Neural-network predictions (not simulated directly).

With ML-r2SCAN+U, we obtain for the strontium yttrium molybdenum fluoride SrYMoF6 [P-31c, no. 163] (remark: without LO-TO splitting) a top optical phonon of 484 cm-1.
Calculations on the cesium indium selenide CsInSe2 [R-3m, no. 166] with ML-r2SCAN meta-GGA (remark: without LO-TO splitting) yield a top optical phonon of 190 cm-1.
Calculations on the silver indium terbium telluride Ag2InTbTe4 [I-42m, no. 121] with ML-r2SCAN+rVV10 (remark: without LO-TO splitting) yield a top optical phonon of 170 cm-1.
Calculations on the barium cobalt niobium oxide BaCoNb2O8 [P-1, no. 2] with ML-r2SCAN+U (remark: without LO-TO splitting) yield a top optical phonon of 894 cm-1.
Calculations on ordered Ba0.5Ca0.5Dy2O4 [Pmc21, no. 26] with ML-PBE0 (remark: without LO-TO splitting) yield a top optical phonon of 632 cm-1.
Calculations on the manganese tantalum chloride MnTaCl6 [R-3, no. 148] with ML-r2SCAN+U (remark: without LO-TO splitting) yield a top optical phonon of 341 cm-1.
Calculations on intermetallic LaGaBa4 [Pmma, no. 51] with ML-r2SCAN meta-GGA (remark: without LO-TO splitting) yield a top optical phonon of 131 cm-1.
With ML-r2SCAN+U, we obtain for the sodium nickel fluoride Na6NiF8 [Amm2, no. 38] (remark: without LO-TO splitting) a top optical phonon of 424 cm-1.
With ML-r2SCAN meta-GGA, we obtain for LaTmTiZn2O8 [Cm] (remark: without LO-TO splitting) a top optical phonon of 848 cm-1.
With ML-r2SCAN meta-GGA, we obtain for the hafnium nickel germanide HfNiGe [F-43m, no. 216] (remark: without LO-TO splitting) a top optical phonon of 240 cm-1.
Calculations on the sodium zinc oxide Na4ZnO3 [Cc, no. 9] with ML-HSE06 hybrid DFT (remark: without LO-TO splitting) yield a top optical phonon of 576 cm-1.
With ML-r2SCAN meta-GGA, we obtain for YbBi2O4Cl [P4/mmm, no. 123] (remark: without LO-TO splitting) a top optical phonon of 545 cm-1.
Calculations on Er2Te4SO14 [P63/mcm] with ML-r2SCAN meta-GGA (remark: without LO-TO splitting) yield a top optical phonon of 1081 cm-1.
With ML-r2SCAN meta-GGA, we obtain for Ni3TiSe2S2 [P21/m] (remark: without LO-TO splitting) a top optical phonon of 394 cm-1.
Calculations on intermetallic Fe3Co2 [R-3m, no. 166] with ML-r2SCAN meta-GGA (remark: without LO-TO splitting) yield a top optical phonon of 301 cm-1.
With ML-r2SCAN+rVV10, we obtain for BaCaMgSbAs [Cmc21, no. 36] (remark: without LO-TO splitting) a top optical phonon of 270 cm-1.